To the reader: each result here is what a machine-learned model estimates the named functional would give, not a calculation or measurement. Some random noise has been added.

In estimated r2SCAN, the solute segregation energy (energy with the dopant at its preferred interface site less that with it in the semiconductor) associated with the N interstitial at an interface site in the CaBi2/Si(001) stack (remark: an idealized interface) is -2.0 eV.
We consider the Mo(110)/rock salt-type TiN(110) stack with Al impurities at 7.3e14 cm⁻² between the layers (remark: not checked against measurements), for which the estimated r2SCAN work of adhesion (energy per area to part the interface into relaxed surfaces, leaving the impurity where the energy is lower) is about 3.04 J/m2.
Our estimated r2SCAN+rVV10 estimate of the relaxed work of adhesion for a layer of Os(0001) on a substrate of Nb2O5(111) (B-type pentoxide structure) with an amount of Cr equivalent to 0.88 ML sandwiched between them (remark: this method failed a lab check: a work of adhesion's change between two substrates) is 3.2 J/m2.
The estimated HSE06 value of the pair binding energy (energy of the isolated neutral defects minus that of the neutral pair) for CdTe containing Pt on the Cd sublattice and an interstitial S atom as nearest neighbours is 1.68 eV.
The estimated HSE06 result for the complex binding energy (sum of the two neutral formation energies minus that of the neutral pair) of Li at an interstitial site immediately neighbouring one Au atom in an interstitial position in ZrO2 (P21/c) is about 2.66 eV.
Q: What is the estimated HSE06 neutral binding energy (referenced to the two isolated neutral defects, positive if pairing is favoured) for an interstitial Hf atom and Sb on the O sublattice in adjacent positions in the tetragonal SrTiO3 lattice? A: 3.0 eV.
For Cu(111) on SiO2(101) (α-cristobalite structure) with F at 8.6 atoms per nm² trapped beneath the film (remark: this method failed a lab check: a work of adhesion's change between two substrates), the estimated r2SCAN+rVV10 relaxed work of separation (impurity left on the energetically preferred surface) is 0.7 J/m².
